# Values estimated by a neural network (not first-principles results)

## MgCuAs(10-11) surface in P6$_3$mc
an ML model of the study of adsorption in HSE06 (starting from r²SCAN's structures) results
HSE06 ΔE$_{ads}$(H): -0.07 eV

## Sr$_3$NiSe$_5$(10-10) surface in P6$_3$/mcm
ML-DFT (r2SCAN) results
workfunction: 2.98 eV

## Th3Pd2Ge4 in C2/m
ML-DFT (r2SCAN) results
intraband plasma frequency: 2.44 eV

## CuAl$_2$O$_4$ in P1
ML-hybrid DFT (HSE06) results
predicted energy band gap: 3.24 eV